Estimates from a network trained on simulations for possibly hypothetical materials (not simulated directly)

formula	functional	remark	E-modulus [GPa]
amorphous Ta56Co29Al8Mo7	ML-DFT (r2SCAN)	a learned potential made the glass; the modulus is about 15% above a fully relaxed glass's	153
amorphous Al19B46Fe13In22	ML-DFT (r2SCAN)	a learned potential made the glass; the modulus is about 15% above a fully relaxed glass's	108
amorphous Al17Co56Fe27	ML-DFT (r2SCAN)	a learned potential made the glass; the modulus is about 15% above a fully relaxed glass's	156
amorphous Mo50Al44Ge6	ML-DFT (r2SCAN)	a learned potential made the glass; the modulus is about 15% above a fully relaxed glass's	162
amorphous P2O5-Y2O3-HfO2 (31.9 mol% HfO2 and 26.9 mol% Y2O3, balance P2O5)	ML-r2SCAN+rVV10	a learned potential made the glass	78
amorphous As15Se57S28	ML-r2SCAN+rVV10	a learned potential made the glass	11.5
amorphous In26Sb8Te66	ML-r2SCAN+rVV10	a learned potential made the glass	23.8
amorphous Te68Fe32 oxide	ML-r2SCAN+rVV10	a learned potential made the glass	50.2
amorphous ZnO-Lu2O3 (25.8 mol% Lu2O3, balance ZnO)	ML-r2SCAN+rVV10	a learned potential made the glass	97
amorphous Hf60Zr19Y13Ca8 oxide	ML-r2SCAN+rVV10	a learned potential made the glass	135
amorphous Bi44Ni25Nb19Hf12 oxide	ML-r2SCAN+rVV10	a learned potential made the glass	69
amorphous As4Nb83Se13	ML-r2SCAN+rVV10	a learned potential made the glass	117